Estimates, from a fitted model

ML-estimated band gap [eV]:
Cu2Hg0.25Co0.75I4 = 1.85
As2Os0.96Ru0.04 = 0.86
Ca1 Nb2 O11 V2 = 2.23
Ge0.06Te0.94 = 0.30
Ba0.61Zn0.39SnF4 (space group P4/nmm, No. 129) = 4.65
AgSi0.95Bi0.05Se2 = 1.94
Li0.7Ag0.3InSe2 (space group Pna2_1, No. 33) = 1.94
Al0.95Lu0.05Se = 2.25
Ba1 P6 = 1.83
Ce1 In1 O3 = 2.69
Dy0.85Y0.15GaO3 = 5.14
Fe1 S10 Sb2 Tb4 = 0.93
I1 In2 O13 Si3 Tb3 = 4.48
Ga(AgSe)3 = 1.32
Zn0.9Cd0.1Sb = 0.57
CsAlGe5O12 = 5.02